Machine-learning estimates:

[ML-DFT (r2SCAN)] CuCr2Se2 (copper chromium selenide) (space group Ibam): reflectance at a wavelength of 633 nm = 36.7 %
[ML-DFT (r2SCAN)] KTe(BO3)2 (space group C2/c): reflectance at a wavelength of 633 nm = 12.5 %
[ML-DFT (r2SCAN)] Sn7Ir intermetallic (space group Pmn2_1): reflectance at a wavelength of 633 nm = 65.1 %
[ML-DFT (r2SCAN)] In5Ge3 (indium germanide) (space group I4/mmm): reflectance at a wavelength of 633 nm = 80.7 %
[ML-DFT (r2SCAN)] CePtGa (space group P-62m): reflectance at a wavelength of 633 nm = 54.9 %
[ML-DFT (r2SCAN)] Rh3Zn2Ge (rhodium zinc germanide) (space group P-3m1): reflectance at a wavelength of 633 nm = 50.1 %
[ML-DFT (r2SCAN)] Cu4GaGe (copper gallium germanide) (space group Imma): reflectance at a wavelength of 633 nm = 68.6 %
[ML-DFT (r2SCAN)] Cr19Ni3PdRuAu18 (space group Pmm2): reflectance at a wavelength of 633 nm = 55.8 %
[ML-DFT (r2SCAN)] Pr2Co2Ga intermetallic (space group C2/c): reflectance at a wavelength of 633 nm = 58.7 %
[ML-DFT (r2SCAN)] Pd6Pt2Ge (palladium platinum germanide) (space group P-1): reflectance at a wavelength of 633 nm = 69.0 %
[ML-DFT (r2SCAN)] Cr3NiPt3Rh3Au2 (space group I4/mmm): reflectance at a wavelength of 633 nm = 65.7 %
[ML-DFT (r2SCAN)] Ni2CrSn (space group F-43m): reflectance at a wavelength of 633 nm = 48.0 %
[ML-DFT (r2SCAN)] YNiGa6 (space group P4/mmm): reflectance at a wavelength of 633 nm = 58.5 %
[ML-DFT (r2SCAN)] SmIrIn intermetallic (space group P-62m): reflectance at a wavelength of 633 nm = 48.1 %
[ML-DFT (r2SCAN)] Ca6ScAl4Ag8 intermetallic (space group P-3m1): reflectance at a wavelength of 633 nm = 64.8 %
[ML-DFT (r2SCAN)] HfZrCuSi4 (space group Cmcm): reflectance at a wavelength of 633 nm = 54.4 %